Machine-learning estimates, not calculations

ML-predicted HSE06 run on 4H-SiC, Cd in place of one Si atom paired with interstitial O finished: binding energy for all-neutral constituents = 1.2 eV
ML-predicted HSE06 run on zinc-blende CdTe, As in place of one Te atom paired with a Mn_i interstitial finished: binding energy of the complex formed via As_Te(-1) + Mn_i(+2) → As_Te–Mn_i(+1) = 0.97 eV
ML-estimated HSE06 run on monoclinic HfO2, 1NN complex of substitutional Mg on the Hf site with Lu at a site normally held by Hf finished: reaction energy gain for Lu_Hf(-1) + Mg_Hf(+1) → Lu_Hf–Mg_Hf(0) = 0.74 eV
ML-HSE06 run on wurtzite ZnO in P63mc, complex of Br in place of one O atom and a Zn atom at an interstitial site finished: binding energy at E_F = the conduction band's bottom = -0.61 eV
ML-HSE06 run on θ-Al2O3, Ga on Al's site next to La on Al's site finished: binding energy (attraction positive) for Ga_Al(0) + La_Al(+1) → Ga_Al–La_Al(+1) = 0.09 eV
ML-HSE06 run on diamond cubic Si in Fd-3m, O_i defect next to substitutional Ag on the Si site finished: binding energy for E_F pinned at the conduction band's bottom = 0.48 eV
estimated HSE06 run on cubic Y2O3 in Ia-3, interstitial H immediately neighbouring As substituting for Y finished: energy released by the reaction As_Y(-2) + H_i(-1) → As_Y–H_i(-3) = 0.44 eV
ML-HSE06 run on zinc-blende GaSb in F-43m, Mg_Ga substitutional defect as a nearest neighbour of Zn on the Ga sublattice finished: charge-neutral pair binding energy = -0.07 eV
ML-HSE06 run on bixbyite In2O3, nearest-neighbor pair of S at an O site and K on the In site finished: binding energy (positive if they attract) (K_In(-2) + S_O(0) → K_In–S_O(-2)) = 0.41 eV
ML-predicted HSE06 run on β-Ga2O3 in C2/m, complex of Al substituting for Ga and Sc at a Ga site finished: neutral binding energy = 0.02 eV
ML-estimated HSE06 run on crystalline InGaZnO4, with Ga and Zn ordered in rows, potassium in place of one indium atom beside aluminum on the indium site finished: Fermi-level-dependent binding energy at the valence band's top = 0.57 eV
ML-predicted HSE06 run on Si2N2O in Cmc21, Co_i interstitial beside Ag replacing a Si atom finished: binding energy at E_F = mid-gap = 2.88 eV
ML-predicted HSE06 run on monoclinic ZrO2, Ga substituting for Zr beside B replacing a Zr atom finished: binding energy of the neutral pair = 1.34 eV
ML-HSE06 run on HfZrO4 in Pc, Lu at a site normally held by Zr as a nearest neighbour of Zn on the Hf sublattice, an ordered alloy finished: binding energy of the neutral pair = 0.85 eV
estimated HSE06 run on zinc-blende GaP, Li on Ga's site next to Mg on Ga's site finished: Fermi-level-dependent binding energy at the conduction band's bottom = -0.71 eV
ML-HSE06 run on hexagonal BN, In on B's site next to Sr on B's site finished: binding energy (Fermi level at the conduction band's bottom) = 0.03 eV
ML-estimated HSE06 run on zinc-blende ZnSe in F-43m, Li on the Zn sublattice adjacent to the Li-on-Zn substitution finished: binding energy for E_F pinned at the conduction band's bottom = -0.43 eV
ML-estimated HSE06 run on zinc-blende InP, La on In's site next to Y on In's site finished: association energy for La_In(0) + Y_In(0) → La_In–Y_In(0) = -0.04 eV
ML-predicted HSE06 run on CuAu-type InGaAs2, sodium substituting for gallium next to a potassium interstitial, an ordered alloy finished: binding energy of the neutral pair = 1.13 eV
ML-predicted HSE06 run on hafnon (hafnium orthosilicate), vanadium interstitial defect paired with an arsenic-on-silicon substitution finished: association energy (positive means attraction) for EF = Ev + Eg/2 = 0.2 eV
ML-predicted HSE06 run on periclase (MgO), Al_Mg-N_i pair finished: binding energy for Al_Mg(+1) + N_i(-1) → Al_Mg–N_i(0) = 0.85 eV
estimated HSE06 run on wurtzite GaN, V_N vacancy next to a Cl_i interstitial finished: binding energy with the Fermi level at the conduction band's bottom = 2.12 eV
estimated HSE06 run on C in Fd-3m, interstitial Cu atom with Al substituting for C as its nearest neighbour finished: energy lowering upon pairing, Al_C(-1) + Cu_i(+1) → Al_C–Cu_i(0) = 1.73 eV
ML-estimated HSE06 run on germanium, Ga on Ge's site next to Pd on Ge's site finished: pair binding energy at total charge 0 = 0.52 eV